Estimates, from a fitted model

# ML-estimated dielectric constant; ML-estimated average volume per atom [Å³/atom]
PdMnO2: 11.9 11.77
Li5DyMo4O16: 8.1 13.49
Al0.92Ga0.08N: 9.2 10.54
Sr2CaSi2H4O9: 8.8 11.20
YbRu2O5: 20.8 11.30
NdMnSbO6: 15.5 12.73
Sr4EuAl3O10: 13.0 13.97
K3Tb5O9: 15.2 16.42